Rough figures, taken from calculations and perturbed at random

hafnon, HfSiO4, interstitial F atoms carrying total charge +1
functional: approximate r2SCAN
energy barrier for diffusion (excluding formation) (along [1 0 0]): 1.48 eV

rhombohedral perovskite LaAlO3, first-neighbour pair formed by the V_Al defect and Mg at a site normally held by Al
functional: approximate HSE06
binding energy evaluated at mid-gap: -0.43 eV

c-Si, extra O atom between lattice sites and a single Sb atom replacing Si side by side
functional: approximate HSE06
association energy for Sb_Si(+1) + O_i(0) → Sb_Si–O_i(+1): -0.35 eV

zinc-blende GaAs, substitutional Zn on the Ga sublattice beside substitutional Si on the Ga sublattice
functional: approximate HSE06
fixed-charge binding energy for Si_Ga(+1) + Zn_Ga(-1) → Si_Ga–Zn_Ga(0): 0.37 eV

monoclinic HfO2, La on Hf's site next to Nb on Hf's site
functional: approximate HSE06
defect-pair binding energy for La_Hf(0) + Nb_Hf(+1) → La_Hf–Nb_Hf(+1): 0.69 eV

bixbyite Y2O3, nearest-neighbour pair of the Hf_Y substitutional defect and an extra O atom between lattice sites
functional: approximate HSE06
binding energy of the complex formed via Hf_Y(+1) + O_i(0) → Hf_Y–O_i(+1): 0.48 eV

4H-SiC, vacancy of C next to a vacancy of C
functional: approximate HSE06
energy released by the reaction v_C(0) + v_C(0) → v_C–v_C(0): 1.54 eV

m-ZrO2, Zr vacancy and a vacant O site on neighbouring sites
functional: approximate HSE06
remark: v_Zr can rearrange into a lower defect
pair binding energy (v_O(+2) + v_Zr(-4) → v_O–v_Zr(-2)): 3.22 eV

InGaZnO4 (space group P2/m), O interstitial with the H interstitial as its nearest neighbour, an ordered alloy
functional: approximate HSE06
charge transition level (+1/-1) below the conduction band minimum: 1 eV

Hf0.5Zr0.5O2 in hafnia's polar orthorhombic form, with Hf and Zr in alternate (001) planes, nearest-neighbor pair of fluorine in place of one oxygen atom and aluminum at a zirconium site
functional: approximate HSE06
E(-1/-2) − E_VBM: 5.38 eV

rock-salt MgO, Na substituting for Mg and one Na atom in place of a host Mg atom side by side
functional: approximate HSE06
ε(-1/-2) referenced to the valence band edge: 0.48 eV

beta-Ga2O3, nitrogen on the oxygen site next to a hydrogen atom at an interstitial site
functional: approximate HSE06
binding energy of the complex formed via N_O(+2) + H_i(+1) → N_O–H_i(+3): -0.93 eV